{"formula": "Sb3CoAsS7", "sg": "P63, No. 173", "xc": "ML-r²SCAN", "predicted derivative of the smallest direct gap with respect to ln V [eV]": 1.9}
{"formula": "Sr2Y2Mn4O11", "sg": "Cmmm, No. 65", "xc": "ML-r2SCAN+U", "predicted derivative of the smallest direct gap with respect to ln V [eV]": 1.0}
{"formula": "Mn4P6N12O", "sg": "I-43m, No. 217", "xc": "ML-r²SCAN", "predicted derivative of the smallest direct gap with respect to ln V [eV]": 2.3}
{"formula": "Mn3MoWO11", "sg": "P1, No. 1", "xc": "ML-r2SCAN+U", "predicted derivative of the smallest direct gap with respect to ln V [eV]": 1.9}
{"formula": "BeGe2P2", "sg": "P222, No. 16", "xc": "ML-r2SCAN+rVV10", "predicted derivative of the smallest direct gap with respect to ln V [eV]": 0.8}
{"formula": "Ge7PbO16", "sg": "Pca21, No. 29", "xc": "ML-r²SCAN", "predicted derivative of the smallest direct gap with respect to ln V [eV]": -8.9}
{"formula": "K2Sc3O8", "sg": "P4bm, No. 100", "xc": "ML-r2SCAN+U", "predicted derivative of the smallest direct gap with respect to ln V [eV]": 0.4}
{"formula": "Ca(IO3)2 (calcium iodate)", "sg": "P212121, No. 19", "xc": "ML-r2SCAN+rVV10", "predicted derivative of the smallest direct gap with respect to ln V [eV]": 2.2}
{"formula": "CaAgN", "sg": "P1, No. 1", "xc": "ML-r²SCAN", "predicted derivative of the smallest direct gap with respect to ln V [eV]": 0.6}
{"formula": "HgLiBr4", "sg": "P2/c, No. 13", "xc": "ML-r2SCAN+rVV10", "predicted derivative of the smallest direct gap with respect to ln V [eV]": 0.8}
{"formula": "CaScO4", "sg": "Ima2", "xc": "ML-r²SCAN", "predicted derivative of the smallest direct gap with respect to ln V [eV]": 0.7}
{"formula": "CaRu(AlO3)2", "sg": "C2, No. 5", "xc": "ML-r²SCAN", "predicted derivative of the smallest direct gap with respect to ln V [eV]": 0.2}
{"formula": "NaCuPO4", "sg": "P21/c", "xc": "ML-r²SCAN", "predicted derivative of the smallest direct gap with respect to ln V [eV]": 0.1}
{"formula": "SrAgSeF", "sg": "P4/nmm, No. 129", "xc": "ML-r²SCAN", "predicted derivative of the smallest direct gap with respect to ln V [eV]": -2.4}
{"formula": "K2RbMnF6", "sg": "I4/mmm", "xc": "ML-r2SCAN+U", "predicted derivative of the smallest direct gap with respect to ln V [eV]": 0.7}
{"formula": "KZn2(BO3)F2", "sg": "P21/c", "xc": "ML-r²SCAN", "predicted derivative of the smallest direct gap with respect to ln V [eV]": -2.5}